* Ba2Al2Zn2PdPt3 in P-4m2: ML-DFT (r2SCAN) bulk modulus B$_{0}$ 80 GPa
* cuprite (Cu$_{2}$O), Co$_{Cu}$ center, at the defect's most favorable μ limit: ML-r2SCAN with HSE06 band edges (remark: further charges may be stable) defect formation energy E^f for a mid-gap Fermi level 1.50 eV
* LiNaCl$_{2}$ in Fmmm, (012) surface plane: ML-r2SCAN+rVV10 surface energy σ 0.35 J/m2
* Co2Ni5 in C2/c, (100) surface: ML-RPBE E$_{ad}$ of H using RPBE -0.41 eV
* FeAcO$_{3}$ in R3c: ML-r2SCAN+U+rVV10, with HSE06's ε∞ static k value 33.9
* monolayer BiOCl on V(110): ML-r2SCAN+rVV10 with HSE06 band edges (remark: this method failed a lab check) electron injection barrier -0.06 eV
* Zr$_{0.41}$Y$_{0.25}$Ti$_{0.21}$Cu$_{0.13}$ amorphous alloy: ML-DFT (r2SCAN) (remark: a learned potential made the glass; the modulus is about 15% above a fully relaxed glass's) elastic modulus 55 GPa
* interface between Ti$_{0.9}$In$_{0.1}$O$_{1.95}$ and Ge: ML-r2SCAN with hybrid band edges (remark: a learned potential made the glass; this method failed a lab check) conduction band offset (Ti$_{0.9}$In$_{0.1}$O$_{1.95}$ minus Ge) 1.11 eV